Surrogate-model predictions

ML-estimated r2SCAN+rVV10 run on trigonal SrMg2Sb2 (0001) covered by tetragonal ZrAl3 (001) (remark: this method failed a lab check: work of separation) finished: ideal work of separation (W_sep) = 1.15 J m-2
ML-estimated r2SCAN+rVV10 run on tetragonal BPO4 (100) covered by orthorhombic YBO3 (100) finished: ideal work of separation (W_sep) = 0.83 J m-2
ML-estimated r2SCAN+rVV10 run on Pt(001) on ZrO2(110) (polar orthorhombic hafnia structure) (remark: this method failed a lab check: a work of adhesion's change between two substrates) finished: separation work = 1.69 J m-2
ML-estimated r2SCAN+rVV10 run on AgMg (110)/ZnO (10−10) (wurtzite structure) (remark: this method failed a lab check: a work of adhesion's change between two substrates) finished: separation work = 1.43 J m-2
ML-estimated r2SCAN+rVV10 run on cubic YbHg (110) covered by tetragonal Ti3Ge (110) finished: ideal work of separation (W_sep) = 2.16 J m-2
ML-estimated r2SCAN+rVV10 run on tetragonal TiAlN2 (001) [rock salt (100)] covered by β′-TaRu (111) finished: ideal work of separation (W_sep) = 3.37 J m-2
ML-estimated r2SCAN+rVV10 run on h-YInO3 (10-10) covered by rhombohedral CuInO2 (01-12) finished: ideal work of separation (W_sep) = 1.16 J m-2
ML-estimated r2SCAN+rVV10 run on P63/mmc Ti2GaC(0001) on F-43m GaP(110) (remark: this method failed a lab check: work of separation) finished: ideal work of separation (W_sep) = 3.4 J m-2
ML-estimated r2SCAN+rVV10 run on cubic ScS (100) covered by cubic Ir (111) finished: ideal work of separation (W_sep) = 2.94 J m-2
ML-estimated r2SCAN+rVV10 run on cubic BaNbO3 (100) covered by hexagonal Ti2InN (0001) finished: ideal work of separation (W_sep) = 2.72 J m-2
ML-estimated r2SCAN+rVV10 run on cubic BaSe (100) covered by tetragonal Ti5Si4 (101) (remark: this method failed a lab check: work of separation) finished: ideal work of separation (W_sep) = 0.92 J m-2
ML-estimated r2SCAN+rVV10 run on I4/mcm SrS2(112) on I-42m Cu2ZnGeSe4(001) finished: ideal work of separation (W_sep) = 0.85 J m-2
ML-estimated r2SCAN+rVV10 run on tetragonal CuGaTe2 (110) covered by hexagonal SrAs (10-10) finished: ideal work of separation (W_sep) = 0.97 J m-2
ML-estimated r2SCAN+rVV10 run on P6/mmm ScB2(11-20) on Fm-3m Li2Se(111) (remark: this method failed a lab check: work of separation) finished: ideal work of separation (W_sep) = 1.03 J m-2
ML-estimated r2SCAN+rVV10 run on rock-salt InTe (100) covered by tetragonal MoSi2 (001) finished: ideal work of separation (W_sep) = 1.37 J m-2
ML-estimated r2SCAN+rVV10 run on trigonal Sc2C (10-10) covered by δ-NbN (100) finished: ideal work of separation (W_sep) = 2.8 J m-2
ML-estimated r2SCAN+rVV10 run on orthorhombic Nb3B4 (001) covered by hexagonal WN (10-10) finished: ideal work of separation (W_sep) = 3.73 J m-2
ML-estimated r2SCAN+rVV10 run on cubic VN (100) covered by cubic PdCu3 (100) finished: ideal work of separation (W_sep) = 1.99 J m-2
ML-estimated r2SCAN+rVV10 run on rhombohedral RbSmO2 (0001) covered by pyrochlore Bi2Ru2O7 (111) (remark: this method failed a lab check: work of separation) finished: ideal work of separation (W_sep) = 0.72 J m-2
ML-estimated r2SCAN+rVV10 run on cubic KCl (110) covered by A15 Cr3Si (111) (remark: this method failed a lab check: work of separation) finished: ideal work of separation (W_sep) = 0.69 J m-2
ML-estimated r2SCAN+rVV10 run on rutile IrO2 (100) covered by cubic Fe (110) finished: ideal work of separation (W_sep) = 3.73 J m-2
ML-estimated r2SCAN+rVV10 run on hexagonal AlN (0001)B covered by hexagonal Ta2GaC (0001) (remark: this method failed a lab check: work of separation) finished: ideal work of separation (W_sep) = 4.29 J m-2
ML-estimated r2SCAN+rVV10 run on rhombohedral ZnTiO3 (0001) covered by rhombohedral MgTiO3 (0001) finished: ideal work of separation (W_sep) = 2.48 J m-2
ML-estimated r2SCAN+rVV10 run on α-CdP2 (010) covered by tetragonal Mn2Au (001) (remark: this method failed a lab check: work of separation) finished: ideal work of separation (W_sep) = 1.97 J m-2